ML-r2SCAN+U shifted to the HSE06 gap gives Lu3BO6 (Pnma) a birefringence value (Δn) at λ = 589 nm of 0.023.
ML-r2SCAN shifted to the HSE06 gap gives CsYSe2O8 (P-3) a RI (long-wavelength limit) of 1.6.
ML-r2SCAN+rVV10 gives C12H14N2Cl3 (P-1) a density of states effective mass of holes of 8 m₀.
ML-r2SCAN+rVV10 with HSE06 band edges gives KSmS2(0001) [R-3m] on InP(111)A [F-43m], fit 3 (remark: 4f levels left out) a CBM of KSmS2 relative to InP of 1.6 eV.
ML-r2SCAN gives KSbO2 (Pbcm) (at 300 K) a median lifetime of the phonons responsible for heat conduction of 5 ps.
ML-r2SCAN with spin–orbit coupling predicts that YLiCs2F6 (Fm-3m) has a conduction-band spin-splitting coefficient α of 0.000 eV Å.
ML-r2SCAN predicts that V2Te2O7 (Cm) has a birefringence magnitude of 0.25.
ML-r2SCAN gives Pt3VCa2Sr2 (Pmm2) a modulus of elasticity in tension of 58 GPa.